Machine-learning estimates, not calculations

{"formula": "tetragonal zirconia", "sg": "P4₂/nmc, #137", "case": "arsenic diffusing interstitially, tetragonal, singly negative", "xc": "surrogate HSE06", "migration barrier [eV]": 0.92}
{"formula": "monoclinic hafnium oxide", "sg": "P2₁/c, #14", "case": "selenium diffusing interstitially, monoclinic, doubly positive", "xc": "ML-r²SCAN", "migration barrier [eV]": 2.79}
{"formula": "titanium nitride", "case": "vacancy-assisted diffusion of substitutional bromine on titanium sites", "xc": "ML-predicted r²SCAN", "migration barrier [eV]": 3.74}